Machine-learning estimates, not calculations

estimated r2SCAN+rVV10 predicts that Mg(0001) on top of ZnAl<sub>2</sub>O<sub>4</sub>(001) (remark: this method failed a lab check: a work of adhesion's change between two substrates) has an ideal work of separation (W<sub>sep</sub>) of 1.01 J m-2.
estimated r2SCAN+rVV10 gives AuCu3-type TmIn<sub>3</sub>(111) deposited on monoclinic As<sub>2</sub>S<sub>3</sub>(010) (remark: this method failed a lab check: work of separation) a separation work of 0.76 J m-2.
estimated r2SCAN+rVV10 gives orthorhombic NiSi(001) deposited on tetragonal Sn(100) a separation work of 1.84 J m-2.
estimated r2SCAN+rVV10 predicts that P-3m1 PdTe2(0001) on Pmn21 WTe2(001) has a separation work of 0.34 J m-2.
estimated r2SCAN+rVV10 predicts that Pnma CaSnO3(001) on I-42d CuPN2(100) has a separation work of 1.74 J m-2.
estimated r2SCAN+rVV10 gives trigonal SiTe<sub>2</sub>(10-10) deposited on rhombohedral RbHoO<sub>2</sub>(10-14) (remark: this method failed a lab check: work of separation) a separation work of 0.34 J m-2.
estimated r2SCAN+rVV10 gives monoclinic Ni<sub>3</sub>Sn<sub>4</sub>(001) deposited on hexagonal MnBi(10-10) a separation work of 1.25 J m-2.
estimated r2SCAN+rVV10 gives P63/mmc Zr(10-10) on P-6m2 MoC(10-10) a separation work of 5.39 J m-2.
estimated r2SCAN+rVV10 gives Ba(110) on top of MoN(10−11) (remark: this method has passed no lab check, and failed one on pairs that react) an ideal work of separation (W<sub>sep</sub>) of 1.96 J m-2.
estimated r2SCAN+rVV10 gives Sr(111) on top of polar orthorhombic hafnia-structured HfO<sub>2</sub>(100) (remark: this method failed a lab check: a work of adhesion's change between two substrates) an ideal work of separation (W<sub>sep</sub>) of 1.36 J m-2.
estimated r2SCAN+rVV10 predicts that Im-3m Cs(110) on Pm-3m NbIr3(100) has a separation work of 1.36 J m-2.
estimated r2SCAN+rVV10 gives cubic BaF<sub>2</sub>(111) deposited on tetragonal BaCu<sub>2</sub>O<sub>2</sub>(100) a separation work of 0.56 J m-2.
estimated r2SCAN+rVV10 predicts that γ′-Cu<sub>3</sub>Al(001) deposited on tetragonal Nb<sub>5</sub>Si<sub>3</sub>(100) has a separation work of 3.22 J m-2.
estimated r2SCAN+rVV10 gives F-43m InSb(100) on Pm-3m Ca3SnO(100) a separation work of 1.05 J m-2.
estimated r2SCAN+rVV10 predicts that bcc Li(100) deposited on tetragonal K<sub>2</sub>MgH<sub>4</sub>(001) (remark: this method failed a lab check: work of separation) has a separation work of 0.33 J m-2.
estimated r2SCAN+rVV10 predicts that orthorhombic W<sub>2</sub>C(010) deposited on cubic LaZn(100) has a separation work of 3.7 J m-2.
estimated r2SCAN+rVV10 gives fcc Pt(110) deposited on cubic HfRu(110) a separation work of 5.14 J m-2.
estimated r2SCAN+rVV10 predicts that Pm-3m VTc(110) on Fd-3m YPt2(110) has a separation work of 4.29 J m-2.
estimated r2SCAN+rVV10 predicts that Pm-3m BaSnO3(110) on Pnma Sb2Se3(100) has a separation work of 0.7 J m-2.
estimated r2SCAN+rVV10 predicts that orthorhombic ZnGeN<sub>2</sub>(010) deposited on cubic BeSe(110) has a separation work of 0.72 J m-2.
estimated r2SCAN+rVV10 predicts that tetragonal Zr<sub>2</sub>Si(001) deposited on rhombohedral Bi(01-12) has a separation work of 2.47 J m-2.
estimated r2SCAN+rVV10 gives tetragonal Nb<sub>4</sub>N<sub>5</sub>(100) deposited on bcc Mo(100) a separation work of 3.78 J m-2.
estimated r2SCAN+rVV10 predicts that cubic ZrRu(110) deposited on rhombohedral LaCuO<sub>2</sub>(01-12) (remark: this method failed a lab check: work of separation) has a separation work of 1.86 J m-2.
estimated r2SCAN+rVV10 predicts that B2 YAg(111) deposited on monoclinic TaAs<sub>2</sub>(10-1) has a separation work of 2.6 J m-2.
estimated r2SCAN+rVV10 gives cubic Rb<sub>2</sub>SnCl<sub>6</sub>(100) deposited on pyrochlore Ca<sub>2</sub>Ta<sub>2</sub>O<sub>7</sub>(100) a separation work of 0.72 J m-2.
estimated r2SCAN+rVV10 gives P63/mcm Y5Ge3(10-10) on Pm-3m BaNbO3(100) a separation work of 2.26 J m-2.
estimated r2SCAN+rVV10 predicts that V(110) on top of YTaO<sub>4</sub>(010) (remark: this method failed a lab check: a work of adhesion's change between two substrates) has an ideal work of separation (W<sub>sep</sub>) of 2.1 J m-2.
estimated r2SCAN+rVV10 predicts that Ag(111) on top of Mo<sub>2</sub>N(101) (remark: this method has passed no lab check, and failed one on pairs that react) has an ideal work of separation (W<sub>sep</sub>) of 2.09 J m-2.
estimated r2SCAN+rVV10 gives tetragonal Ta<sub>2</sub>B(001) deposited on bcc Cr(100) a separation work of 4.21 J m-2.
estimated r2SCAN+rVV10 gives fcc Cu(100) deposited on perovskite Ti<sub>3</sub>AlN(100) a separation work of 3.06 J m-2.
estimated r2SCAN+rVV10 gives Fd-3m MgSc2S4(110) on P-3m1 Mg3Nb6O11(11-20) a separation work of 2.09 J m-2.
estimated r2SCAN+rVV10 predicts that P63/mmc LiO(11-20) on R-3m Sr3P2O8(01-12) has a separation work of 1.4 J m-2.